Approximate values: calculated results with some random noise added.

Our approximate r2SCAN estimate of the binding energy E_b ((Si_Hf-V_O)′′′ formed from Si_Hf′′ + V_O′, isolated defects minus complex) for the Si-vacancy pair (Si_Hf–V_O) in ferroelectric orthorhombic HfO2 is 1.2 eV.
The (0/2-) defect level above the top of the valence band that approximate PBE0 assigns to the Mg-O pair (Mg_Zn–O_i) in GaInO4Zn (P2/m, an ordered alloy) is 2.7 eV.
The CBO (GaGeTe − SnS) obtained with approximate r²SCAN+rVV10 with HSE06 band edges for a vertical GaGeTe/SnS heterostructure of monolayers is -1.17 eV.
If approximate r2SCAN is used for vacancy-assisted diffusion of substitutional Al on Ta sites in bcc Ta, the resulting highest saddle-point energy for solute jumps is 0.93 eV.
For the C-La pair (C_O–La_Al) in α-Al2O3 (remark: C_O–La_Al(+4) may not be converged; the host may rearrange around C_O–La_Al(+4)), the approximate HSE06 metastable (4+/3+) defect level below the bottom of the conduction band is 5.63 eV.
Note that the approximate HSE06 energy barrier for three-dimensional migration for migration of the F interstitial in ordered zinc-blende GeSi (charge state -1) is 0.9 eV.
What does approximate HSE06 give for the CBO (AlAs − GaAs) of the junction between the AlAs layer and the underlying (001)-oriented GaAs? 0.2 eV.
Evaluating the band offset shift (In0.25Ga0.75N − GaN) for substitutional Cd on the Ga or In site at the In0.25Ga0.75N/GaN(0001) heterointerface (2.85×10¹⁴ per cm²) (remark: a nearly equal site gives another shift) with approximate HSE06 gives 0.27 eV.
Approximate r²SCAN+rVV10 with HSE06 band edges predicts the VBO (RbCaF3 − BP) for a cubic RbCaF3(110)/cubic BP(110) stack to be -5.50 eV.
Approximate r²SCAN+rVV10 with HSE06 band edges puts the VBO (Ba3V2O8 − AlInP2) for a rhombohedral Ba3V2O8(01-12)/tetragonal AlInP2(100) [zincblende (110)] stack at about -3.25 eV.
